Estimates, from a fitted model

Columns: ML-estimated Debye temperature Θ_D [kelvins]; ML-estimated heat of formation [eV per atom]; ML-estimated thermal conductivity k [W/(m K)]; ML-estimated volume per atom [Å³]
Ca3.8Lu0.2Bi3 177, -0.96, 0.77, 32
BCo6W6 416, -0.11, 7.2, 12.4
GeTi 473, -0.68, 7.8, 16.1
Ba0.24Sr0.76Pb3 133, -0.43, 14.0, 32
MgPb2 119, -0.09, 27.4, 27
Bi2NdPt 170, -0.81, 10.8, 26
Nb0.81Hf0.19 230, -0.05, 21.8, 18.8
LaRh2Sn2 239, -0.82, 16.1, 21
Zn0.7Fe0.3O 439, -1.70, 5.2, 11.1
AlLaRh 238, -0.82, 10.8, 21
TbAg2P2 267, -0.65, 13.4, 19.1
Al4CoLaSi2 471, -0.53, 20.2, 17.7
AsGdNiO 267, -1.91, 4.04, 15.9
Nb0.88Ti0.12 266, -0.05, 24.7, 17.9
Ba6W2HN6 (R-3) 219, -0.87, 1.46, 21
Pt2Sn4Tm5 247, -1.04, 10.1, 24
Zr5Ge2.69Ta0.31 (P63/mcm) 357, -0.86, 11.5, 19.7
K2Mg2Sm 165, 0.01, 21.5, 42
LaIn3O6 397, -2.38, 4.30, 13.6
Mg4Pd7Sb6 (Im-3m) 214, -0.61, 21.6, 19.0
Nb3O 397, -1.08, 16.9, 14.9
AgSe2Y 215, -1.39, 1.00, 25
praseodymium titanate (Pr2Ti2O7) (Fd-3m) 519, -3.62, 1.86, 12.4
In4La6Pd 182, -0.65, 1.05, 30